Estimates, from a fitted model

The material of interest, Y26Si9Ni8, has an ML-estimated melting temperature T_m of 1506 kelvin.

Here, CeSi3 has an ML-estimated melting point of 1713 kelvin.

NaTi2Cr2Te8 is known to have a room-temperature ML-estimated melting point of 1000 K.

C6Br6 (RT): ML-estimated fusion temperature = 560 kelvin